Compound  Space group  System  Theory  Remark  Result
Sc2Pt2Al3Li  Cm  -  ML-r2SCAN  -  bulk modulus K 112 GPa
Ag2AlBSe4  I-4  neutral B vacancy, B-rich  ML-r2SCAN  -  formation energy E_f 2.02 eV
P4/nmm AgLaOS(001) on Cmc21 Si2N2O(100)  -  -  ML-r2SCAN+rVV10 with HSE06 band edges  -  hole barrier from AgLaOS into Si2N2O 2.68 eV
a-(Ta0.85Nb0.15)2O5  -  -  ML-r2SCAN  a learned potential made the glass  static relative permittivity 20.2
NbBeB4  Cmmm  -  ML-r2SCAN  -  ρ(300 K) 11.8 μΩ·cm
Zr3V on amorphous HfO2  -  -  ML-r2SCAN  a learned potential made the glass  work of separation with slabs frozen at the interface geometry 3.84 J m⁻²
InGaN (25% In)/AlGaN (68.75% Al) interface on a (0001) In0.375Al0.625N substrate  -  -  ML-HSE06 + SOC  this method failed a lab check  hole barrier from In0.25Ga0.75N into Al0.6875Ga0.3125N 0.44 eV
MgSTe (18.75% Te)/AlGaAs (12.5% Al) interface on a (110) In0.1875Al0.8125P substrate  -  -  ML-HSE06 + SOC  this method failed a lab check  hole barrier from MgS0.8125Te0.1875 into Al0.125Ga0.875As -1.44 eV
Hf4O11H6  C2  -  ML-r2SCAN  -  modulus of rigidity 52 GPa
Sr3Y2Br  P-3m1  (10-11) surface  ML-r2SCAN  -  electron work function 2.57 eV
RbF  Fm-3m  -  ML-r2SCAN  without LO-TO splitting  highest Γ-point phonon frequency 153 cm-1
Ti5Ga2Si2  Cmce  Si migration by the interstitial mechanism, path: the easiest  ML-r2SCAN on a learned potential's paths  -  migration energy 1.13 eV
NbCo15B3Te6S  P-6m2  -  ML-r2SCAN  -  modulus of rigidity 52 GPa
LaAlCoNiGe  R-3  -  ML-r2SCAN  -  estimated bandgap energy 0.00 eV
La3ZrN4  P2/c  (010) surface  ML-RPBE  -  hydrogen adsorption energy calculated with the RPBE functional -0.34 eV
amorphous Cr54Y31Si15 oxide  -  -  ML-HSE06  a learned potential made the glass  estimated E_gap (incl. tail states) 4.00 eV